formula, theory, remark, work of separation per unit area [J/m^2]
tetragonal AlInAs₂(001) [zincblende (100)]/triclinic CaGe₂O₅(101̄) interface, ML-r2SCAN+rVV10, this method failed a lab check, 1.0
tetragonal BaS₃(100)/rhombohedral KLaTe₂(0001) interface, ML-r2SCAN+rVV10, this method failed a lab check, 0.3
Fm-3m ThGe(100) on R-3m Sr3V2O8(01-12), ML-r2SCAN+rVV10, this method failed a lab check, 0.9
orthorhombic MgSiN₂(100)/zinc-blende ZnTe(110) interface, ML-r2SCAN+rVV10, this method failed a lab check, 0.7
cubic GeTe(111)/monoclinic YNbO₄(010) interface, ML-r2SCAN+rVV10, this method failed a lab check, 0.3
1T-PdTe₂(0001)/triclinic HfZrO₄(001) [baddeleyite (001)] interface, ML-r2SCAN+rVV10, this method failed a lab check, 0.5
I4/mmm WSi2(001) on C2/c LaNbO4(110), ML-r2SCAN+rVV10, this method failed a lab check, 1.0
cubic RuAl(110)/tetragonal TlInSe₂(110) interface, ML-r2SCAN+rVV10, this method failed a lab check, 1.2